Output of a DFT surrogate for real and hypothetical materials (not simulated directly).

- KAg2PSe4 (space group #121): ML-r2SCAN+rVV10 and PBEsol+U electronic contribution to the dielectric constant 7.52
- Ni2(PO4)F (space group C2/c): ML-hybrid DFT (HSE06) electronic contribution to the dielectric constant 3.06
- SrBi4Si3O13 (space group #60): ML-DFT (r2SCAN) electronic contribution to the dielectric constant 4.07
- Ti2Ru3As2 (space group #160): ML-hybrid DFT (HSE06) electronic contribution to the dielectric constant 22.4
- C10H22O4SeSn2 (space group #2): ML-DFT (r2SCAN) electronic dielectric permittivity εel (r2SCAN meta-GGA) 2.68
- LiGeNbO5 (space group #62): ML-hybrid DFT (HSE06) electronic contribution to the dielectric constant 3.50
- lanthanum aluminium oxide (LaAlO3) (space group #185): ML-DFT (r2SCAN) electronic contribution to the dielectric constant 3.77
- NdOI (space group #129): ML-r2SCAN and r2SCAN+rVV10 electronic contribution to the dielectric constant 4.51